A fitted model's guesses for materials that may not exist.

ML-r²SCAN+rVV10 run on SrY2Te3 [Immm, #71] (remark: probably metallic, and in good metals electrons carry most of the heat) finished: minimum lattice thermal conductivity κ_min = 0.475 W/mK
ML-r2SCAN run on Ca2Pt(OH)8 [P21/c] finished: minimum lattice thermal conductivity κ_min = 1.39 W/mK
ML-r2SCAN run on Sr2IrZnGe4 [Amm2, #38] (remark: probably metallic, and in good metals electrons carry most of the heat) finished: minimum lattice thermal conductivity κ_min = 0.603 W/mK
ML-r2SCAN run on Sr5Bi2In [I4/mcm, #140] (remark: probably metallic, and in good metals electrons carry most of the heat) finished: minimum lattice thermal conductivity κ_min = 0.334 W/mK
ML-r2SCAN run on Sn2Mo3IrPtW3N2 [Pm] (remark: probably metallic, and in good metals electrons carry most of the heat) finished: minimum lattice thermal conductivity κ_min = 0.97 W/mK
ML-r2SCAN run on AgPa6O4(PO4)4 [P-1, #2] finished: minimum lattice thermal conductivity κ_min = 0.95 W/mK
ML-r2SCAN run on Sc4Pt3Ir [P4/mmm] (remark: probably metallic, and in good metals electrons carry most of the heat) finished: minimum lattice thermal conductivity κ_min = 0.688 W/mK
ML-r2SCAN run on Ba3Rh2VO9 [R3m] (remark: probably metallic, and in good metals electrons carry most of the heat) finished: minimum lattice thermal conductivity κ_min = 1.05 W/mK
ML-r2SCAN run on RbUSbO6 [Cm, #8] finished: minimum lattice thermal conductivity κ_min = 0.828 W/mK
ML-r2SCAN run on Hf4PdBi [P4/mmm, #123] (remark: probably metallic, and in good metals electrons carry most of the heat) finished: minimum lattice thermal conductivity κ_min = 0.513 W/mK
ML-r2SCAN run on Sr2PdAg2 [C2/m, #12] (remark: probably metallic, and in good metals electrons carry most of the heat) finished: minimum lattice thermal conductivity κ_min = 0.399 W/mK
ML-r²SCAN+rVV10 run on Sc2SiTeSe3 [R-3m, #166] finished: minimum lattice thermal conductivity κ_min = 0.485 W/mK
ML-r2SCAN run on Ba7La10N8 [P-3m1] (remark: probably metallic, and in good metals electrons carry most of the heat) finished: minimum lattice thermal conductivity κ_min = 0.334 W/mK
ML-r²SCAN+U run on Sr14ZnNiO16 [P4/mmm] finished: minimum lattice thermal conductivity κ_min = 1.10 W/mK
ML-r2SCAN run on ScPdAlGa2 [P4/mmm] (remark: probably metallic, and in good metals electrons carry most of the heat) finished: minimum lattice thermal conductivity κ_min = 0.93 W/mK
ML-r²SCAN+rVV10 run on Ca6AsP2N [P21/c] finished: minimum lattice thermal conductivity κ_min = 0.789 W/mK
ML-r2SCAN run on KRbCu3Ge5Se14 [P21212, #18] finished: minimum lattice thermal conductivity κ_min = 0.369 W/mK
ML-r2SCAN run on BaMgAg2Au2 [P-3m1, #164] (remark: probably metallic, and in good metals electrons carry most of the heat) finished: minimum lattice thermal conductivity κ_min = 0.428 W/mK
ML-r²SCAN+U run on Ce7Ni2O16 [I4/mmm, #139] finished: minimum lattice thermal conductivity κ_min = 1.31 W/mK
ML-r²SCAN+rVV10 run on ordered FeSe0.75S0.25 [P4mm, #99] finished: minimum lattice thermal conductivity κ_min = 0.557 W/mK
ML-r2SCAN run on LaAsO4 [P21/c] finished: minimum lattice thermal conductivity κ_min = 1.09 W/mK
ML-r2SCAN run on MgGa4Zn2Al [R-3m, #166] (remark: probably metallic, and in good metals electrons carry most of the heat) finished: minimum lattice thermal conductivity κ_min = 0.646 W/mK
ML-r²SCAN+rVV10 run on NaAs [P212121, #19] finished: minimum lattice thermal conductivity κ_min = 0.508 W/mK
ML-r2SCAN run on AlV4GaAsN [P4mm, #99] (remark: probably metallic, and in good metals electrons carry most of the heat) finished: minimum lattice thermal conductivity κ_min = 1.35 W/mK
ML-r2SCAN run on CaRhIrAl2 [P4/nmm, #129] (remark: probably metallic, and in good metals electrons carry most of the heat) finished: minimum lattice thermal conductivity κ_min = 0.764 W/mK
ML-r2SCAN run on Gd3Ta13B2 [P6/mmm, #191] (remark: probably metallic, and in good metals electrons carry most of the heat) finished: minimum lattice thermal conductivity κ_min = 0.666 W/mK
ML-r²SCAN+U run on Co5BO8 [R-3m] finished: minimum lattice thermal conductivity κ_min = 2.06 W/mK
ML-r2SCAN run on LaMoO4 [C2/c] finished: minimum lattice thermal conductivity κ_min = 1.14 W/mK
ML-r2SCAN run on HfTiZr2N4 [Imma] (remark: probably metallic, and in good metals electrons carry most of the heat) finished: minimum lattice thermal conductivity κ_min = 1.81 W/mK
ML-r2SCAN run on Sr4Sc2Ni [R-3m, #166] (remark: probably metallic, and in good metals electrons carry most of the heat) finished: minimum lattice thermal conductivity κ_min = 0.320 W/mK
ML-r2SCAN run on SrCrTiO6 [P312, #149] finished: minimum lattice thermal conductivity κ_min = 1.25 W/mK
ML-r2SCAN run on CaSb2Te6Pt6 [Pm-3] (remark: probably metallic, and in good metals electrons carry most of the heat) finished: minimum lattice thermal conductivity κ_min = 0.487 W/mK